Estimated by a model fitted to DFT

According to estimated HSE06, one Ge atom in place of a host B atom in the first coordination shell of one Be atom in an interstitial position in cubic BN has a binding energy associated with Ge_B(0) + Be_i(0) → Ge_B–Be_i(0) of 1.6 eV.